| Formula | Symmetry | Case | Method | Ionisation energy [eV] |
|---|---|---|---|---|
| NaH₂PO₄·H₂O(101) | P2₁/m | from the bulk band edges | ML-HSE06 | 8.37 |
| Al(SO₄)Br(100) | P2₁/c | from the bulk band edges | ML-HSE06 | 9.08 |
| BaCuP(210) | Pnma | from the bulk band edges | ML-r2SCAN | 2.77 |
| Y₂Sc₂C₃(211) | I2₁3 | from the bulk band edges | ML-HSE06 | 3.20 |
| MoN2 | Fd-3m | (311) surface, from the bulk band edges | ML-HSE06 | 5.88 |
| InI(0001) | P3̄m1 | from the bulk band edges | ML-r²SCAN+rVV10 | 4.76 |
| Rb₄OBr₂(101) | I4/mmm | from the bulk band edges | ML-HSE06 | 2.85 |
| Bi₂O₃(010) | Pccn | from the bulk band edges | ML-HSE06 | 5.95 |
| CaGaTiN₃(201) | Cc | from the bulk band edges | ML-r2SCAN | 4.46 |
| Ca₃Nb₂O₈(100) | P4̄3m | from the bulk band edges | ML-HSE06 | 7.12 |
| MgCO₃(101) | Pnma | from the bulk band edges | ML-HSE06 | 8.08 |
| CdSi₄As₄S(112̄0) | R3m | from the bulk band edges | ML-r2SCAN | 5.18 |